| compound | symmetry | theory | density [g/cm³] |
|---|---|---|---|
| Ti2InSn | R3m | ML-DFT (r2SCAN) | 6.84 |